Estimates from a network trained on simulations for materials that may not exist.

When W2AlN [R3m] is calculated with ML-r2SCAN, the reflectance (550 nm) is 49 %.
We ran ML-r2SCAN on PtGa2 [Pnnm, orthorhombic] and found that its reflectance (550 nm) is 50 %.
When ThHfTaN3 [P2_1/m, monoclinic] is calculated with ML-r2SCAN, the reflectance (550 nm) is 38 %.
When Mg8NiCu2 [C2/m, monoclinic] is calculated with ML-r2SCAN, the reflectance (550 nm) is 77 %.
We ran ML-r2SCAN+rVV10 on CdNi2In4 [Cmcm] and found that its reflectance (550 nm) is 58 %.
When Gd7Al8Cr5Au7 [Pm, monoclinic] is calculated with ML-r2SCAN, the reflectance (550 nm) is 52 %.
When V4S2F [Cmcm, orthorhombic] is calculated with ML-r2SCAN, the reflectance (550 nm) is 53 %.
When Ca3MgZn4 [P4/mmm, tetragonal] is calculated with ML-r2SCAN, the reflectance (550 nm) is 63 %.